# Output of a DFT surrogate (not simulated directly)

tetragonal LiBeAs (#129) was studied in ML-r2SCAN meta-GGA, where its m_e* equals 0.37 mₑ.
Within ML-r2SCAN meta-GGA, rhombohedral YGdO2 (#166) is found to have a plasma frequency of 1.96 eV.
amorphous Zn71Zr29 oxynitride with 30% N was studied in ML-r2SCAN+rVV10 (remark: a learned potential made the glass), where its formation energy equals -1.83 eV per atom.
Within ML-r2SCAN meta-GGA, an isolated Ir solute atom in columbium (Nb) is found to have a dissolution energy from the elemental solute of -1.84 eV.
tetragonal Ni3Ga2Ge (#139) was studied in ML-r2SCAN meta-GGA, where its E_form equals -0.27 eV per atom.
Within ML-r2SCAN+rVV10, bilayer BiBr3 (remark: this method failed a lab check) is found to have a work of separation of 0.179 J/m^2.
orthorhombic Fr3CsGa4Po5 (#71) was studied in ML-r2SCAN+rVV10, where its effective mass of holes equals 0.72 mₑ.
hexagonal GaSiSe (#186) was studied in ML-r2SCAN meta-GGA, where its electronic contribution to the dielectric constant from r2SCAN equals 7.89.
Within ML-r2SCAN meta-GGA, an orthorhombic SrIr2O5(102) slab (#51) is found to have a γ_surf of 1.20 J/m^2.
a Zr(0001) contact to 1L-MoSSe (Se side down) was studied in ML-r2SCAN+rVV10, where its W_ad (unrelaxed) equals 2.10 J/m^2.
Within ML-r2SCAN meta-GGA, rhombohedral Mg3CrTa3N8 (#166) is found to have a compression modulus of 206 GPa.
Within an ML model of the study of adsorption in HSE06+D4 (starting from r2SCAN's structures), an orthorhombic AlGe2(010) slab (#63) is found to have a S adsorption energy (HSE06+D4) of -0.93 eV.
Within ML-r2SCAN meta-GGA, triclinic Ir7InAg4 (#2) is found to have an E_form of 0.07 eV per atom.
amorphous SiO2-B2O3-ZrO2-Al2O3 (molar ratio 77.3:9.7:9.1:4) was studied in ML-r2SCAN meta-GGA (remark: a learned potential made the glass), where its static relative permittivity ε_r equals 4.48.
Within ML-r2SCAN+rVV10, amorphous As14Ge6Te58S22 (remark: a learned potential made the glass) is found to have a volumetric mass density of 4.90 g/cm^3.
trigonal Cs2LiIrH6 (#164) was studied in ML-r2SCAN meta-GGA, where its predicted bandgap energy equals 3.54 eV.
hexagonal SrMg3Zn3 (#176) was studied in ML-r2SCAN meta-GGA, where its predicted bandgap energy equals 0.00 eV.
Within ML-HSE06 hybrid DFT, a rhombohedral Mg4TeSe2S(11-20) slab (#160) (from the bulk band edges) is found to have an ionization potential of 5.51 eV.
Within ML-r2SCAN meta-GGA, monoclinic SrMn4O8 (#12) is found to have a high-frequency dielectric constant of 4.65.
monolayer SnSe2 on VS2 was studied in ML-r2SCAN+rVV10, where its W_ad (unrelaxed) equals 0.26 J/m^2.
Within ML-r2SCAN+rVV10, CsSiGe2As2P7 (Pmm2) is found to have a predicted bandgap energy of 1.25 eV.
Within ML-r2SCAN meta-GGA, monoclinic K3OsO4(OH)2 (#11) (remark: without LO-TO splitting) is found to have a highest-frequency Γ mode without LO–TO splitting of 3447 cm-1.
amorphous La2O3-MgO (molar ratio 81.8:18.2) was studied in ML-r2SCAN with HSE06's shift (remark: a learned potential made the glass; this method failed a lab check), where its predicted Tauc gap energy E_T equals 4.86 eV.
Within ML-r2SCAN meta-GGA, tetragonal CuAu6Al (#139) is found to have a plasma frequency of 7.41 eV.